ML estimates for real and hypothetical materials (not first-principles results)

At the ML-r2SCAN+rVV10 level, the LuSc2O (001) surface (P4/nmm) shows a work function of 2.92 eV.